Au6Si5 has a room-temperature ML-estimated point of fusion of 1000 K.
EuGeMgS4 has a room-temperature ML-estimated point of fusion of 1300 K.
F8Mg2Ti has a room-temperature ML-estimated point of fusion of 920 K.
H3O2Rb has a room-temperature ML-estimated point of fusion of 510 K.